Estimated by a model fitted to DFT

3C-silicon carbide, sulfur atom occupying a carbon lattice site next to a vanadium atom occupying a carbon lattice site by ML-predicted HSE -> E<sub>b</sub> ((S<sub>C</sub>-vanadium<sub>C</sub>)<sup>•</sup> from S<sub>C</sub><sup>••</sup> + vanadium<sub>C</sub><sup>×</sup> + e⁻, positive if bound) 0.44 eV
m-HfO2, Ba_Hf-Ni_i pair by estimated HSE06 -> complex binding energy for total charge 0 1.47 eV
corundum (Al2O3), one In atom in place of a host Al atom adjacent to interstitial Cu by ML-predicted HSE06 -> pair binding energy at total charge +1 0.15 eV
α-quartz SiO2, Te in place of one O atom paired with a vacancy on the O site by ML-predicted HSE06 -> neutral-state association energy 1.15 eV